Estimates, from a fitted model

# ML-estimated Debye temperature [K]; ML-estimated mean atomic volume [Å³/atom]; ML-estimated highest Γ-point phonon frequency [cm⁻¹]; ML-estimated Young's modulus [GPa]; ML-estimated temperature of fusion [K]
KNi2P2 | 283, 18.52, 417, 67, 1239
LaMn2 | 215, 20.3, 235, 62, 1204
YNi2Sb1.33Ge0.67 | 295, 17.75, 258, 120, 1531
Si3Zn6MnGe | 338, 15.55, 349, 120, 926
NbO3 | 440, 13.20, 943, 150, 1620
Pr3Pt29Si4B10 | 249, 14.25, 655, 180, 1682
Hg2Te7Os2 | 157, 27.1, 205, 56, 1091
TiZnCu2Sb2 | 286, 18.07, 252, 110, 1129
SmRhSn | 247, 21.4, 197, 100, 1773
Tb26Mg9Ru8 | 200, 26.3, 237, 66, 1112
HoZnPd (space group F-43m) | 219, 19.35, 196, 78, 1338
K0.323Na0.627Ni1.86Se2 | 218, 19.26, 274, 49, 1115
SrAl0.7Ga0.3Si | 324, 24.6, 432, 90, 1372
SrCa2BiO6 | 399, 14.43, 622, 130, 2012
KCaPS4 | 259, 25.0, 575, 33, 1106
Sn0.75Ge0.25Se | 191, 25.9, 202, 41, 896
MgCeSi3 | 359, 20.1, 413, 110, 1456
SrCu3Ru4O12 | 495, 10.39, 655, 200, 1524
cubic Re0.66Mo0.34 (space group Im-3m, cubic) | 360, 15.00, 212, 340, 2781
Li2CdAu | 214, 16.41, 349, 55, 993
EuIn2Rh2 | 203, 21.4, 205, 90, 1453
V12Fe3Rh | 480, 13.19, 339, 240, 1685
CeCr2Ge2C | 398, 15.11, 516, 200, 1654
Sr3MgNi4O12 | 400, 11.52, 684, 120, 1439